# ML estimates for possibly hypothetical materials

With ML-r2SCAN+U, we obtain for Ni3Cr(AsO4)4 (space group #6) a current spin polarisation P of 100 %. Calculations on Ti2NiAu9 (space group #44) with ML-r2SCAN yield a current spin polarisation P of -6 %.